* Ga0.5In0.5As/Ga0.6875In0.3125As interface on a (001) GaAs substrate: ML-HSE06 with spin–orbit coupling (remark: this method failed a lab check) electron barrier from In0.5Ga0.5As into In0.3125Ga0.6875As 0.06 eV
* Ga0.625Al0.375As/Ge0.34375Si0.65625 interface on a (110) Si0.875Sn0.125 substrate: ML-HSE06 with spin–orbit coupling (remark: this method failed a lab check) electron barrier from Al0.375Ga0.625As into Si0.65625Ge0.34375 -0.44 eV
* Cd0.125Mg0.875S0.5Se0.5/MgS0.3125Se0.4375Te0.25 interface on a (001) Zn0.3125Mg0.6875Se substrate: ML-HSE06 with spin–orbit coupling (remark: this method failed a lab check) electron barrier from Cd0.125Mg0.875S0.5Se0.5 into MgS0.3125Se0.4375Te0.25 0.23 eV
* InAs0.5625P0.4375/In0.6875Ga0.3125P0.875Sb0.125 on InP(110): ML-HSE06 with spin–orbit coupling (remark: this method failed a lab check) electron barrier from InAs0.5625P0.4375 into In0.6875Ga0.3125P0.875Sb0.125 0.16 eV
* GaP0.75As0.25/Ga0.875Al0.125P interface on a (001) InP substrate: ML-HSE06 with spin–orbit coupling (remark: this method failed a lab check) electron barrier from GaAs0.25P0.75 into Al0.125Ga0.875P -0.05 eV
* Ge0.3125Si0.6875/Ge0.25Si0.75 interface on a (110) Ge substrate: ML-HSE06 with spin–orbit coupling (remark: this method failed a lab check) electron barrier from Si0.6875Ge0.3125 into Si0.75Ge0.25 -0.04 eV
* AlSb0.9375P0.0625/Al0.875Ga0.125As0.0625Sb0.9375 interface on a (001) InP substrate: ML-HSE06 with spin–orbit coupling (remark: this method failed a lab check) electron barrier from AlP0.0625Sb0.9375 into Al0.875Ga0.125As0.0625Sb0.9375 0.02 eV
* GaSb/In0.25Ga0.75Sb on In0.75Ga0.25As(001): ML-HSE06 with spin–orbit coupling (remark: this method failed a lab check) electron barrier from GaSb into In0.25Ga0.75Sb -0.14 eV
* Al0.75Ga0.25As0.5625Sb0.4375/In0.25Al0.75As0.9375P0.0625 on GaAs(001): ML-HSE06 with spin–orbit coupling (remark: this method failed a lab check) electron barrier from Al0.75Ga0.25As0.5625Sb0.4375 into In0.25Al0.75As0.9375P0.0625 -0.02 eV
* Zn0.875Hg0.125Te/AlP0.5625As0.4375 interface on a (001) Ge0.875Sn0.125 substrate: ML-HSE06 with spin–orbit coupling (remark: this method failed a lab check) electron barrier from Hg0.125Zn0.875Te into AlAs0.4375P0.5625 -0.75 eV
* GaSb0.25As0.75/Ga0.5625Al0.4375As interface on a (110) GaAs substrate: ML-HSE06 with spin–orbit coupling (remark: this method failed a lab check) electron barrier from GaAs0.75Sb0.25 into Al0.4375Ga0.5625As 0.29 eV
* GaN/In0.125Al0.4375Ga0.4375N on Al0.5Ga0.5N(0001): ML-HSE06 with spin–orbit coupling (remark: this method failed a lab check) electron barrier from GaN into In0.125Al0.4375Ga0.4375N 0.08 eV
* In0.1875Al0.0625Ga0.75As/GaP0.375As0.625 interface on a (001) GaAs substrate: ML-HSE06 with spin–orbit coupling (remark: this method failed a lab check) electron barrier from In0.1875Al0.0625Ga0.75As into GaAs0.625P0.375 0.34 eV
* Al0.4375Ga0.5625As0.375P0.625/AlSb0.1875As0.8125 interface on a (001) InP substrate: ML-HSE06 with spin–orbit coupling (remark: this method failed a lab check) electron barrier from Al0.4375Ga0.5625As0.375P0.625 into AlAs0.8125Sb0.1875 0.17 eV
* AlSb0.5As0.5/Mg0.875Cd0.125Se interface on a (110) InP substrate: ML-HSE06 with spin–orbit coupling (remark: this method failed a lab check) electron barrier from AlAs0.5Sb0.5 into Cd0.125Mg0.875Se -0.26 eV
* Al0.8125Ga0.1875As0.25Sb0.75/Al0.6875Ga0.3125P0.125Sb0.875 interface on a (001) ZnTe substrate: ML-HSE06 with spin–orbit coupling (remark: this method failed a lab check) electron barrier from Al0.8125Ga0.1875As0.25Sb0.75 into Al0.6875Ga0.3125P0.125Sb0.875 0.04 eV
* Mg0.8125Cd0.1875S/Si interface on a (110) Ge substrate: ML-HSE06 with spin–orbit coupling (remark: this method failed a lab check) electron barrier from Cd0.1875Mg0.8125S into Si -0.39 eV
* Ge0.78125Si0.21875/GaSb0.125As0.875 interface on a (001) GaAs substrate: ML-HSE06 with spin–orbit coupling (remark: this method failed a lab check) electron barrier from Si0.21875Ge0.78125 into GaAs0.875Sb0.125 -0.06 eV
* In0.375Al0.375Ga0.25As0.8125P0.1875/ZnS0.5Se0.125Te0.375 interface on a (001) Si0.75Ge0.25 substrate: ML-HSE06 with spin–orbit coupling (remark: this method failed a lab check) electron barrier from In0.375Al0.375Ga0.25As0.8125P0.1875 into ZnS0.5Se0.125Te0.375 0.15 eV
* GaP0.9375As0.0625/GaSb0.875As0.125 interface on a (110) GaAs substrate: ML-HSE06 with spin–orbit coupling (remark: this method failed a lab check) electron barrier from GaAs0.0625P0.9375 into GaAs0.125Sb0.875 -0.13 eV
* Al0.3125Ga0.6875As0.3125Sb0.6875/MgTe0.375Se0.625 interface on a (110) GaSb substrate: ML-HSE06 with spin–orbit coupling (remark: this method failed a lab check) electron barrier from Al0.3125Ga0.6875As0.3125Sb0.6875 into MgSe0.625Te0.375 0.48 eV
* In0.125Ga0.875As0.125Sb0.875/AlSb0.875As0.125 interface on a (001) In0.425Ga0.575As substrate: ML-HSE06 with spin–orbit coupling (remark: this method failed a lab check) electron barrier from In0.125Ga0.875As0.125Sb0.875 into AlAs0.125Sb0.875 0.05 eV
* Ge0.90625Si0.09375/Ge0.4375Si0.5625 interface on a (001) Si substrate: ML-HSE06 with spin–orbit coupling (remark: this method failed a lab check) electron barrier from Si0.09375Ge0.90625 into Si0.5625Ge0.4375 -0.20 eV
* Ga0.125Al0.875N/In0.1875Al0.125Ga0.6875N interface on a (0001) AlN substrate: ML-HSE06 with spin–orbit coupling (remark: this method failed a lab check) electron barrier from Al0.875Ga0.125N into In0.1875Al0.125Ga0.6875N -1.58 eV